Crystal & Functional & Interfacial energy [J/m²] \\
\hline
interface between Yb and AlSb(110) & ML-r2SCAN & -1.8 \\
interface between AuZn and SiGe(110) & ML-r2SCAN & 0.8 \\
interface between YAs and GaN(10-10) & ML-r2SCAN & 1.5 \\
interface between NbPd3 and Si(111), with Hf segregated at the interface & ML-r2SCAN & -0.2 \\
interface between ZrC and Ga2AsP(110) & ML-r2SCAN & 0.4 \\
interface between CoSi and β-Ga2O3(-201) & ML-r2SCAN & 0.9 \\
interface between Re and O-terminated diamond(111) & ML-r2SCAN & -2.3 \\
interface between V3Si and ZnSe(001) & ML-r2SCAN & 0.9 \\
interface between Zr and InP(110) & ML-r2SCAN & -2.5 \\
interface between Ga and ZnO(10-10) & ML-r2SCAN & 0.5 \\
interface between V3Pt and AlAs(001) & ML-r2SCAN & 1.1 \\
interface between TaB2 and CdZnTe2(110) & ML-r2SCAN & 1.3 \\
interface between Ti3Rh5 and Cd2SeTe(001) & ML-r2SCAN & 0.9 \\
interface between W5Si3 and BP(110) & ML-r2SCAN & 2.0 \\
interface between NiBi2 and AlN(0001) & ML-r2SCAN & 2.0 \\
interface between LaS and AlGaN2(10-10) & ML-r2SCAN & 1.0 \\